Read every value below as a machine-learned estimate of what the stated method would give, not as a calculation or measurement. Some random noise has been added.

Based on ML-estimated HSE06, the neutral-pair binding energy for a pair of adjacent defects in HfO2 (Pca21) comprising substitutional Li on the Hf site and the O monovacancy is estimated at about 6.9 eV.
Based on ML-estimated HSE06, the pair binding energy (energy of the isolated neutral defects minus that of the neutral pair) for rutile GeO2 with substitutional Bi on the Ge site sitting right next to the B_i defect is estimated at about 0.7 eV.
System: a single Mg atom replacing In immediately neighbouring one Bi atom in place of a host P atom in InP; functional: ML-estimated HSE06; defect binding energy (pair and separate parts all uncharged, positive means bound): 0.3 eV.
Evaluating the neutral complex binding energy for Ta at a site normally held by Al directly beside interstitial Fe in zinc-blende AlAs with ML-estimated HSE06 gives about 1.9 eV.
The short answer is that the ML-estimated HSE06 complex binding energy (sum of the two neutral formation energies minus that of the neutral pair) for the defect formed when a vacancy on the Ga sublattice captures an interstitial N atom in GaAs is about 1.9 eV.
Here the binding energy (neutral pair relative to its separate neutral parts, positive if bound) for Sc at a site normally held by Zn in the first coordination shell of vanadium at an interstitial site in ZnTe (F-43m) is given by ML-estimated HSE06 as 1.3 eV.
System: the Br_C substitutional defect with interstitial Ag as its nearest neighbour in 4H-SiC; functional: ML-estimated HSE06; binding energy (energy released when two neutral defects form a neutral pair): 0.76 eV.
Going by ML-estimated HSE06, the pairwise binding energy for Cr substituting for Ga as a nearest neighbour of interstitial Ta in wurtzite GaN (remark: all defects neutral) should be about 2.6 eV.
For reference, the ML-estimated HSE06 pairwise binding energy for the nearest-neighbour pair of H at an interstitial site and the O vacancy in GeO2 (P42/mnm) (remark: all defects neutral) is about 1.4 eV.
